Estimates, from a fitted model

Columns: ML-estimated work function Φ [eV]; ML-estimated volume per atom [Å³]; ML-estimated Debye characteristic temperature [K]; ML-estimated energy of formation [eV/atom]
Sr₀.₈₄Ce₀.₁₆Te₆ is 4.8 34.1 152 -0.50
Be₀.₉Si₀.₁ is 4.8 8.92 1070 -0.03
PrCo₁.₇₈As₁.₄Sb₀.₆ is 4.5 17.95 291 -0.75
BiO is 4.7 17.99 191 -1.03
GeGa₃ is 4.4 19.66 278 -0.06
P3̄m1 SbSe₂ is 5.3 26.8 176 -0.21
CuAs is 5.0 16.40 256 -0.02
ZrS₀.₁Se₁.₉ is 5.3 24.9 221 -1.52
Fm-3m CeCr0.03C0.97 is 2.1 18.34 292 -0.48
Ima2 Ba₂ScGaO₅ is 3.7 15.82 389 -3.13
Imma FeB3 is 5.0 7.44 911 -0.21
Sc₁₅C₁₉ is 3.4 12.17 685 -0.56
ErAl₆ is 4.1 18.67 419 -0.26
EuPd₂Si₁.₈₅Ge₀.₁₅ is 3.8 17.78 266 -0.84
Rb₂TiI₆ is 4.8 40.8 109 -1.26
GeAlTe is 4.9 27.3 224 -0.43
La₀.₅₉Ca₀.₄₁B₆ is 2.7 9.91 864 -0.47
Zr3Si is 3.6 20.3 312 -0.63
P2₁ KNdSiS₄ is 4.4 25.2 240 -1.67
TlBi0.5Sb0.5Te2 is 4.8 33.3 158 -0.24
TaAl2 is 4.4 16.05 417 -0.27
RbTe₃ is 4.1 38.3 139 -0.48
Al2Mn is 4.5 14.20 527 -0.22
BaHPdSe is 3.6 21.2 214 -1.10